Surrogate-model predictions for real and hypothetical materials (not first-principles results).

With ML-HSE06 with spin–orbit coupling, we obtain for an In₀.₈₁₂₅Al₀.₁₂₅Ga₀.₀₆₂₅As/In₀.₂₅Al₀.₇₅As₀.₅₆₂₅Sb₀.₄₃₇₅ heterostructure grown on GaAs(001) (remark: this method failed a lab check) a ΔEv (In₀.₈₁₂₅Al₀.₁₂₅Ga₀.₀₆₂₅As relative to In₀.₂₅Al₀.₇₅As₀.₅₆₂₅Sb₀.₄₃₇₅) of -0.17 eV. Calculations on Sr₆RuZn₅ (Immm, No. 71) with ML-DFT (r2SCAN) yield a bulk modulus B0 of 30.1 GPa. Calculations on RbErS₂ (0001)/InAs (111)A with ML-r²SCAN+rVV10 with HSE06 band edges (remark: 4f levels left out) yield a ΔEv (RbErS₂ relative to InAs) of 0.42 eV. With ML-DFT (r2SCAN), we obtain for Tl₂CdCuRh₆O₁₄ (Imma, No. 74) (absolute temperature 300 K) a lattice contribution to thermal conductivity in the isotopically pure limit of 5.8 W m-1 K-1.